Approximate values: calculated results with some random noise added.

For vacancy-assisted diffusion of substitutional niobium on ruthenium sites in hcp elemental ruthenium (P6$_3$/mmc), the migration barrier (in all three dimensions) at the approximate r²SCAN level of theory is 2.5 eV.
Density functional theory with approximate r²SCAN puts the migration barrier (in all three dimensions) for nitrogen hopping between interstitial positions in zincblende gallium(III) antimonide (F$\bar{4}$3m, q = -1) (remark: r2SCAN's barrier changed by -0.35 eV from the smaller supercell to the larger, so it may not be converged in the cell's size; The final single points moved r2SCAN's barrier by +0.31 eV, so it depends on the k-points, or on which electronic state a run finds) at about 1.04 eV.
The short answer is that the approximate r²SCAN migration barrier (within the (0 0 1) plane) for phosphorus hopping between interstitial positions in ordered zincblende In$_{0.5}$Ga$_{0.5}$As (P$\bar{4}$m2, q = +1) is 0.69 eV.
For sodium hopping between interstitial positions in tetragonal tin(II) oxide (P4/nmm, q = +1), the migration barrier (within the (0 0 1) plane) at the approximate r²SCAN level of theory is 0.78 eV.
Based on approximate HSE06, the migration barrier (within the (0 0 1) plane) for Ga migration by the vacancy mechanism in BeO (P63mc, wurtzite, on Be's site, paired with a vacancy of Be, charge -1) is estimated at 2.03 eV.
Approximate HSE06 predicts the migration barrier (in all three dimensions) for W migration by the interstitial mechanism in C (Fd-3m, diamond-cubic, charge 0) to be 4.12 eV.
For reference, the approximate r²SCAN migration barrier (along [0 0 1]) for vacancy-assisted diffusion of substitutional niobium on hafnium sites in polar orthorhombic hafnium(IV) oxide (Pca2$_1$, q = -3) (remark: The r2SCAN search in the smaller supercell gave a path whose top lies 0.3 eV above this path's highest saddle in that same cell) is about 2.9 eV.
Approximate HSE06 migration barrier (within the (0 0 1) plane) for W migration by the interstitial mechanism in SnO (P4/nmm, tetragonal, charge +3, unpaired electrons: 1) (remark: r2SCAN's barrier changed by +0.41 eV from the smaller supercell to the larger, so it may not be converged in the cell's size): about 1.9 eV.
[approximate HSE06] The migration barrier (in all three dimensions) for Al migration by the interstitial mechanism in C (Fd-3m, diamond-cubic, charge +1) is about 1.11 eV.
The approximate HSE06 functional places the migration barrier (along [0 0 1]) for manganese hopping between interstitial positions in zircon-type hafnium(IV) silicate (I4$_1$/amd, q = 0, unpaired electrons: 3) at 0.3 eV.
Going by approximate r²SCAN, the migration barrier (in all three dimensions) for cobalt hopping between interstitial positions in zincblende boron monoarsenide (F$\bar{4}$3m, q = +1, unpaired electrons: 2) should be 1.93 eV.
Approximate HSE06 migration barrier (along [0 0 1]) for vacancy-assisted diffusion of substitutional nitrogen on oxygen sites in rutile tin(IV) oxide (P4$_2$/mnm, q = +1): about 2.36 eV.
For the migration barrier (within the (0 0 1) plane) for zirconium hopping between interstitial positions in wurtzite gallium mononitride (P6$_3$mc, q = +4) (remark: In r2SCAN a form with the displaced host atom further from the guest, or the host further rearranged, lies up to 0.2 eV below the lowest compact form), the approximate HSE06 value is about 1.22 eV.
